Estimates, from a fitted model

Columns: ML-estimated band gap [eV]; ML-estimated dielectric constant; ML-estimated mean atomic volume [Å³]; ML-estimated θ_D [K]; ML-estimated thermal conductivity κ [W/m·K]
barium thallium tin selenide BaTl2SnSe4, 1.51, 19.5, 30, 146, 0.455
BaCr2O10Te3, 2.73, 12.3, 15.1, 306, 1.48
Sr1.8Ca0.2Sb2S3O2, 2.32, 26.8, 23, 233, 1.05
Rb2AgIn0.9Tl0.1Br6, 2.34, 9.8, 33, 144, 0.459
Gd4O4S4Ti, 1.11, 28.1, 17.8, 326, 1.56
FeH5C2Br, 2.91, 4.82, 11.3, 263, 2.44
aluminum sulfide Al3S4, 3.67, 13.6, 17.9, 488, 3.30
LiZrPO5, 5.97, 10.5, 11.7, 570, 3.94